# Learned estimates of DFT results (not first-principles results)

| crystal | space group | theory | elastic tensor component C66 [GPa] |
|---|---|---|---|
| NiPdTa3 | I4mm, no. 107 | ML-DFT (r2SCAN) | 117.1 |
| ScYN | C2/m, no. 12 | ML-r2SCAN+rVV10 | 46.4 |